Crystal; Space group; System; Functional; Remark; E_vac − E_VBM [eV]
BeSeO₄·4H₂O; Cmce, no. 64; (010) face; ML-r²SCAN; -; 7.54
K₅TiF₉; Pmc2₁, no. 26; (110) face; ML-r²SCAN; -; 6.27
Bi₂AlS₄Br; C2/m, no. 12; (101̄) face; ML-r2SCAN+D4; -; 6.44
CsZnSb; I4/mmm, no. 139; (310) face; ML-r2SCAN+rVV10; -; 3.13
AlWO3; R3c; (13-41) surface; ML-r²SCAN; -; 4.39
Gd6Al2SiS14; P3; (10-10) surface; ML-r2SCAN+rVV10; -; 5.79
Tb(TeO3)F; P21/m; (010) surface; ML-r²SCAN; 4f levels left out; 6.65
InZnTe₃; P3̄1m, no. 162; (0001) face; ML-r2SCAN+D4; -; 5.62